ML-r2SCAN+U predicts that Co₂Sb₃Ti(PO₄)₆ (space group #1) has an energy separation to the next conduction band of the same spin of 0.10 eV.

ML-r2SCAN predicts that a neutral missing Ga atom (VGa) in SrGeGa₄ (space group #63) (gallium chemical potential at its upper limit) has a formation energy without structural relaxation of 0.57 eV.